Estimates from a network trained on simulations for known or invented materials (not simulated directly)

orthorhombic YTiPb (#62) by ML-DFT-r2SCAN -> real dielectric function ε$_{1}$(633 nm) 6
hexagonal Sr$_{3}$Ga$_{4}$S$_{9}$ (#194) by ML-DFT-r2SCAN -> phonon contribution to the static permittivity 6
monoclinic Pt$_{2}$RhS$_{6}$ (#12) by ML-r2SCAN+rVV10 -> net magnetization 0.00 μ_B/atom
cubic CuFe$_{4}$AlS$_{8}$ (#216) by ML-DFT-r2SCAN -> average elastic wave velocity v$_{m}$ 3.8 km/s
monoclinic Mn$_{23}$Si$_{4}$N$_{2}$ (#12) by ML-DFT-r2SCAN -> imaginary part of the dielectric constant due to interband transitions at 1 eV 32
tetragonal IrPtSn$_{4}$ (#123) by ML-DFT-r2SCAN -> abs. cross section per particle volume (small sphere in water, 400–700 nm) 14 μm²/μm³
trigonal RbSb(PO$_{4}$)$_{2}$ (#147) by ML-DFT-r2SCAN -> predicted direct band gap with SOC 4.3 eV
Hg2UCl5 (I4/mmm, No. 139) by ML-r2SCAN+rVV10 -> smallest intraband plasma frequency 0.0 eV
rhombohedral Na$_{2}$Li$_{2}$CeO$_{4}$ (#146) by ML-r2SCAN shifted to the HSE06 gap -> n(589 nm) 1.9
tetragonal Ti$_{3}$Nb$_{3}$In$_{2}$Pt$_{8}$ (#123) by ML-DFT-r2SCAN -> maximum ρλ over the transport axes 24 ×10⁻¹⁶ Ω m²
orthorhombic Ba$_{3}$PAs (#59) by ML-DFT-HSE06 -> RI 2.8
Mg3BN (P-3m1) by ML-DFT-r2SCAN -> bulk resistivity × electron mean free path 19 ×10⁻¹⁶ Ω m²
Zr8Co3Sb (C222) by ML-DFT-r2SCAN -> best-axis ρλ 22 ×10⁻¹⁶ Ω m²
Sc2NiIn (P4/mmm) by ML-DFT-r2SCAN -> reflectance at 550 nm 45 %
R-3m PtCoO2(0001) on top of Fm-3m Rb2PtCl6(111) by ML-r2SCAN+rVV10 -> shortest interatomic distance across the interface 2.3 Å
monoclinic YMg$_{4}$Sc$_{3}$Ag$_{4}$Te$_{12}$ (#8) by ML-r2SCAN+rVV10 shifted to the HSE06 gap -> threshold energy for direct absorption of 1 per micrometer 2.0 eV
orthorhombic SrB$_{5}$O$_{7}$F$_{3}$ (#36) by ML-DFT-r2SCAN -> phonon contribution to the Helmholtz free energy (T = 200 K) 107 meV per atom
triclinic (N$_{2}$Li$_{5}$)$_{4}$(P$_{4}$O$_{12}$) (#2) by ML-r2SCAN+rVV10 -> hole density-of-states effective mass 6 mₑ
rhombohedral AgSc(TiO$_{3}$)$_{2}$ (#148) by ML-DFT-r2SCAN -> hole density-of-states effective mass 11 mₑ
triclinic MnFeSn$_{2}$O$_{6}$ (#1) by ML-r2SCAN+U -> elastic tensor component C$_{66}$ 73 GPa
tetragonal Mg$_{2}$HgBaS$_{4}$ (#121) by ML-DFT-r2SCAN -> splitting of the top two valence bands 0.07 eV
orthorhombic Zr$_{2}$CuRu$_{9}$Pt$_{8}$ (#65) by ML-DFT-r2SCAN -> real dielectric function ε$_{1}$(633 nm) -17
Ba2Pt6ZnGa (R-3m) by ML-DFT-r2SCAN -> Fermi-level density of states g(E$_{F}$) in the presence of SOC 0.42 per eV per atom
Ti2Pt3Pd3 (Pmmm) by ML-DFT-r2SCAN -> imaginary part of the dielectric constant due to interband transitions at 3 eV 27